Approximate values: calculated results with some random noise added.

Note on a defect pair of substitutional Ta on the Mo site and substitutional C on the S site in molybdenite (MoS2) (P63/mmc): association energy (> 0 is attractive) for neutral pair from neutral constituents with approximate HSE06 is 0.08 eV.
System: Si on Ga's site next to Sn on Ga's site in β-Ga2O3 (C2/m); functional: approximate HSE06; association energy (> 0 is attractive) for Fermi level at the host's own trapped hole's level: about -0.39 eV.
The approximate r2SCAN donor level (+1/0) above E_v for a defect pair of a Si monovacancy and substitutional As on the Si site in zinc-blende SiGe (F-43m, compositionally ordered alloy) (remark: As_Si–v_Si(+1) can rearrange into a lower defect; As_Si–v_Si(0) can rearrange into a lower defect) is about 0.2 eV.
For Cl migration by the vacancy mechanism in ZrO2 (P21/c, monoclinic, on O's site, paired with a vacancy of O, charge +3), the migration barrier within the (1 0 0) plane expected from approximate HSE06 is 1.5 eV.
Density functional theory with approximate r²SCAN+rVV10 with HSE06 band edges puts the VBO (WSi2N4 − ZrNBr) for ZrNBr on WSi2N4 (remark: this method failed a lab check: barrier for holes) at 1.30 eV.
